Surrogate-model predictions

1. InGaZnO4 in P2/m, complex of manganese in place of one zinc atom and zirconium on the gallium site, an ordered alloy: surrogate HSE06 binding energy (positive if they attract) (Mn_Zn(+2) + Zr_Ga(+1) → Mn_Zn–Zr_Ga(+3)) -0.48 eV
2. theta-Al2O3, substitutional N on the O site paired with one Li atom in place of a host Al atom at nearest-neighbour distance: ML-predicted HSE06 fixed-charge binding energy (q = 0) 2.23 eV
3. baddeleyite-type HfO2, complex of a B_Hf substitution and substitutional S on the O sublattice: surrogate HSE06 binding energy (positive if they attract) (between neutral defects) 3.03 eV